A fitted model's guesses for known or invented materials (not calculations)

We ran ML-r2SCAN+rVV10 shifted to the HSE06 gap on OBr2 (P212121) and found that its long-wavelength limit of the optical refractive index n<sub>∞</sub> is 2.16.

When CaMgGe<sub>3</sub> (Pm-3n, no. 223) is calculated with ML-r2SCAN, the plasmonic quality factor −ε<sub>1</sub>/ε<sub>2</sub> at 633 nm is 0.26.